Q: What does ML-r²SCAN+U give for the nickel iridium oxide NiIr2O5 (Pmn2_1)?
A: The maximum plasma energy ħω_p is 2.11 eV.

Q: What does ML-r²SCAN+rVV10 give for the barium lanthanum telluride BaLa2Te4 (Cmcm)?
A: The C66 is 24.3 GPa.

Task: estimate the ML-r²SCAN+rVV10 with HSE06 band edges result for the Au (110)/NaTmS2 (10-14) contact (remark: this method failed a lab check; 4f levels left out).
Answer: p-type barrier height 2.03 eV

Task: estimate the ML-r²SCAN shifted to the HSE06 gap result for BPF6 (Fm-3m).
Answer: absorption threshold for vertical transitions at α = 10 μm⁻¹ 7.54 eV

Task: estimate the ML-DFT-r2SCAN result for TmPdSn (F222) (remark: probably metallic, and in good metals electrons carry most of the heat).
Answer: minimum phonon thermal conductivity 0.569 W/mK

Task: estimate the ML-DFT-r2SCAN result for Y4HfGa3Te3As (P3).
Answer: minimum unscreened ħω_p over polarizations 1.60 eV

Task: estimate the ML-r²SCAN+U result for the nickel hafnium fluoride NiHfF6 (R-3).
Answer: effective mass of conduction electrons within the a–b plane 34 m_0

Task: estimate the ML-DFT-r2SCAN result for Cs2Sn(IO3)6 (R-3).
Answer: average longitudinal optical (LO) phonon energy 36.7 meV

Q: What does ML-r²SCAN+U give for Ca4AlV7As7PO36 (P-1)?
A: The maximum local magnetic moment is 1.54 μB.

Task: estimate the ML-DFT-r2SCAN result for the rubidium tin niobium oxide Rb2Sn2Nb5O10 (Pm-3m).
Answer: Fermi-level density of states 0.201 per eV per atom

Task: estimate the ML-r²SCAN+U result for VZnCu2Ge2O8 (P-1).
Answer: real refractive index (589 nm) 2.27

Q: What does ML-r²SCAN and r²SCAN+rVV10 give for C4H8BLiO4 (C2/c)?
A: The ionic contribution to the dielectric constant is 0.97.